Surrogate-model predictions

* Cmcm CaTi2O4(010) on R-3m B6P(01-12): ML-predicted r2SCAN+rVV10 (remark: this method failed a lab check: work of separation) W_sep 3.27 J/m2